PrSmS$_{3}$ (Pnma, #62) / ML-r2SCAN+rVV10 / bulk modulus: 80 GPa
Ta(110) deposited on Al$_{2}$SiO$_{5}$(101) / ML-r2SCAN+rVV10 with HSE06 band edges / n-type barrier height: 2.50 eV
Ta(110) deposited on V-terminated SrVO$_{3}$(001) / ML-r2SCAN+rVV10 (remark: this method failed a lab check) / separation work: 3.90 J/m²
SrY$_{4}$Ti$_{4}$W$_{2}$O$_{21}$ (Cm, #8) / ML-r2SCAN+rVV10 (remark: without LO-TO splitting) / highest phonon wavenumber at q = 0 (without LO–TO splitting): 882 cm⁻¹
TiGe$_{2}$ in contact with CdS(000$\bar{1}$) / ML-r2SCAN / interface energy: 0.27 J/m²
interface of Ca$_{0.5}$Pb$_{0.5}$TiO$_{3}$ with BiAlO$_{3}$ grown on SrTiO$_{3}$(001) / an ML model of a dielectric-dependent hybrid+SOC (remark: this method failed a lab check) / valence band offset of the first layer with respect to the second layer: 0.75 eV
MoBe$_{22}$ (Fd$\bar{3}$m, #227) / ML-r2SCAN / rigidity modulus: 155 GPa
(121)-oriented Pb$_{2}$ReTcO$_{6}$ surface (Imma, #74) / ML-r2SCAN / vacuum work function: 4.27 eV
(110)-oriented CuGaZn$_{2}$P$_{4}$ surface (I$\bar{4}$2m, #121) / ML-r2SCAN / ionization potential (IP): 5.09 eV
Y4GaN5 (Pca21) / ML-r2SCAN (remark: without LO-TO splitting) / highest phonon wavenumber at q = 0 (without LO–TO splitting): 665 cm⁻¹
CrTi$_{2}$N$_{3}$ (I4/mmm, #139) / ML-r2SCAN / bulk modulus: 281 GPa
Cs$_{3}$AcF$_{6}$ (P2$_{1}$/c, #14) / ML-r2SCAN / effective mass of holes: 7.5 mₑ
glassy Si$_{28}$Sc$_{9.8}$O$_{44.7}$N$_{17.4}$ / ML-r2SCAN (remark: a learned potential made the glass) / ΔE$_{f}$: -2.51 eV/atom
Sc$_{3}$Os/Al$_{2}$O$_{3}$ / ML-r2SCAN (remark: a learned potential made the glass) / unrelaxed work of adhesion: 3.56 J/m²
Fm-3m YSb(100) on Fm-3m Ag(111) / ML-r2SCAN+rVV10 (remark: this method failed a lab check) / ideal work of separation (W$_{sep}$): 1.41 J/m²
glassy Si$_{23.2}$La$_{9.3}$Al$_{6.2}$O$_{44.8}$N$_{16.6}$ / ML-r2SCAN+rVV10 (remark: a learned potential made the glass) / mass density ρ$_{m}$: 3.83 g/cm³